Estimates, from a fitted model

Columns: ML-estimated volume per atom [Å³ per atom]; ML-estimated enthalpy of formation from the elements [eV/atom]; ML-estimated H_V [GPa]; ML-estimated polycrystalline bulk modulus [GPa]
Cd2B3N3PbO12 = 12.23, -1.32, 2.48, 48
RbCrSe₂ = 24.2, -1.01, 2.35, 50
CsCrSe2 = 26.3, -1.02, 2.31, 44
NdNa₃C₃O₆ (space group R3m) = 13.26, -1.98, 2.56, 49
SrMgV₂Ag₂O₈ = 13.21, -2.26, 4.85, 90
NbH₃CO₃F₆ = 12.15, -2.07, 1.56, 13
Re₃Te₆O₆I₁₁ (space group Pnma) = 30.9, -0.58, 1.42, 18
Fe₃.₉₆Ti₀.₀₄CoSiB₂ = 9.73, -0.31, 11.2, 210
CdH₄C₃BrN₃Cl = 14.34, -0.14, 1.18, 14
Ba4ZrP4 = 31.9, -1.30, 3.22, 39
CaO3Os = 11.48, -2.03, 11.1, 190
Si0.94Ge0.06Te = 27.2, -0.15, 2.14, 33
Rb₃Nb₂AgS₁₂ = 26.4, -0.89, 1.50, 19
VAsCl₂F₆ = 17.36, -2.12, 1.45, 12
Ba₃Sb = 44.6, -0.75, 1.02, 19
K₃YSi₂O₇ = 15.37, -3.02, 5.4, 75
TbSi2Pt = 17.72, -1.01, 6.3, 140
Ce₀.₂₄La₀.₉₆Sr₂.₇RuO₇.₃₁ = 14.47, -2.78, 7.0, 120
ScRe3O12 = 16.65, -2.02, 3.99, 31
Se₄₉Br₂₆ = 29.9, -0.12, 0.57, 12
Rb₂MgH₄ = 18.65, -0.34, 1.63, 18
K₂Sb (space group Pnma) = 39.2, -0.54, 0.88, 16
ZnFe₂As₂H₂O₃S₇ = 18.90, -0.66, 2.64, 30
K₂NaSc₀.₉₉Cr₀.₀₁Cl₆ (space group Fm3̄m) = 26.8, -2.34, 0.94, 22